# Properties predicted by machine learning for known or invented materials

[ML-DFT (r2SCAN)] tetragonal AlNi2Zr2Sb [I-42d]: electron effective mass = 0.66 electron masses
[ML-DFT (r2SCAN)] tetragonal Tb2Cu3F12 [P4/mbm]: electron effective mass = 16.0 electron masses
[ML-r²SCAN+U] NiInPuO6 [P-31c]: electron effective mass = 9.3 electron masses
[ML-DFT (r2SCAN)] cubic MoNpPb2O6 [Fm-3m]: electron effective mass = 3.1 electron masses
[ML-DFT (r2SCAN)] monoclinic Ni2SmRa2H15 [P2_1]: electron effective mass = 1.16 electron masses
[ML-r²SCAN+rVV10] Cs18Y4Te4H12S5 [Pna21]: electron effective mass = 1.25 electron masses
[ML-DFT (r2SCAN)] HfSnF6 [Fm-3m]: electron effective mass = 0.90 electron masses
[ML-r²SCAN+rVV10] monoclinic HfBiLiO4 [P2_1/c]: electron effective mass = 0.69 electron masses
[ML-r²SCAN+U] orthorhombic GeCsF5 [Immm]: electron effective mass = 0.67 electron masses
[ML-DFT (r2SCAN)] Sc2PbSe4 [Cmcm]: electron effective mass = 0.81 electron masses
[ML-DFT (r2SCAN)] orthorhombic K2IrCl5·H2O [Pnma]: electron effective mass = 1.37 electron masses
[ML-r²SCAN+rVV10] monoclinic MgBa2P2 [P2_1]: electron effective mass = 0.57 electron masses